Learned estimates of DFT results for possibly hypothetical materials (not first-principles results)

[ML-r2SCAN] Ru4U3Rb5 in No. 146: shear elastic modulus = 7.6 GPa
[ML-r2SCAN] Rb2Ta2(As2O7)3 in P63/m: hole eff. mass = 8.8 mₑ
[ML-r2SCAN+D3] amorphous Ge23Ga16S47Te14 (remark: a learned potential made the glass): predicted bandgap without tail states = 1.65 eV
[ML-r2SCAN] K3Cr4O12(PO4) in No. 9: effective mass of electrons = 21.1 mₑ
[ML-r2SCAN+rVV10] Ba8PtSm2 in No. 12: shear elastic modulus = 6.5 GPa
[ML-r2SCAN+rVV10] melt-quenched amorphous C18B66Ca16 (2.527 g/cc) (remark: a learned potential made the glass): formation energy E_f = -0.06 eV per atom
[ML-r2SCAN+rVV10] melt-quenched amorphous 84Ta2O5–9Al2O3–7Nb2O5 (mol%) (remark: a learned potential made the glass): gravimetric density = 6.95 g/cm^3
[ML-r2SCAN] RbBrF4 in Immm: predicted Eg = 3.79 eV
[ML-r2SCAN+rVV10] rock salt-structured NaCl(001)/Ag(111) interface (remark: this method failed a lab check): separation work = 0.37 J m-2
[ML-r2SCAN+rVV10] La8PN3 in C2/m: K0 = 38.6 GPa
[ML-r2SCAN+rVV10] AgBTe2 in No. 122: shear elastic modulus = 24.7 GPa
[ML-r2SCAN+rVV10] monolayer BiOCl in contact with Pd(110): unrelaxed work of adhesion = 0.83 J m-2